Values estimated by a neural network for possibly hypothetical materials (not first-principles results):

BaIr2GaSn in P4/nmm by ML-r²SCAN -> maximum ρλ over the transport axes 32.3 ×10⁻¹⁶ Ω m²
Ir3Ge in Pnma by ML-r²SCAN -> maximum ρλ over the transport axes 27.2 ×10⁻¹⁶ Ω m²
SrLaY2Fe in P4/mmm by ML-r²SCAN -> maximum ρλ over the transport axes 39.1 ×10⁻¹⁶ Ω m²
NpRh2Ge2 in I4/mmm by ML-r²SCAN -> maximum ρλ over the transport axes 25.6 ×10⁻¹⁶ Ω m²